# Surrogate-model predictions for real and hypothetical materials (not calculations)

formula	symmetry	functional	remark	predicted band gap [eV]
Cs2PdBi2	P21212	ML-HSE06	-	1.0
As2PS9Tl3	C2/m, #12	ML-HSE06	-	2.5
CaMgAsH	P-3m1	ML-HSE06	-	2.1
AlIn26P27	F-43m, #216	ML-HSE06	-	1.6
SrV2F12	P-4m2	ML-HSE06	-	4.9
CuGeS4Zr	Imma, #74	ML-HSE06	-	0.0
Cl6InK	P2/m, #10	ML-HSE06	-	4.0
MoO6Sc2	P321, #150	ML-GW (G₀W₀@r²SCAN)	-	4.0
CrF5Sr	C2/c, #15	ML-HSE06	-	5.1
YNiCu2	P4/mmm	ML-HSE06	-	0.0
AlAsHg	R3m, #160	ML-HSE06	-	0.8
La2O2S	P-3m1, #164	ML-G0W0 with spin-orbit coupling	-	4.6
Br18K6PtRa6Yb	P2/c, #13	ML-HSE06	-	1.7
Al2As2Ge2MgSTi2	R3m, #160	ML-HSE06	-	0.0
Ba2AcNbO6	I4/m	ML-HSE06	-	4.7
Rb2Ag4P2Se10S	P63mc	ML-HSE06+D3	-	1.9
As2Cs3O6Pr	P-3m1, #164	ML-HSE06	4f levels left out	4.6
B2F5O2Sb	P-1, #2	ML-HSE06	-	6.5
KLiYCl5	C2/c	ML-HSE06	-	6.3
BaGaHgAs2O8	P-1	ML-HSE06	-	3.5
C13H8F2N4S	Fdd2, #43	ML-HSE06	-	3.5
Au2Ba3O6	Cmmm, #65	ML-HSE06+D3	-	3.0
AsCl2H20O10P4Se16	P-1, #2	ML-HSE06	-	1.8
C11H15ClN4O2	P-1	ML-HSE06	-	3.7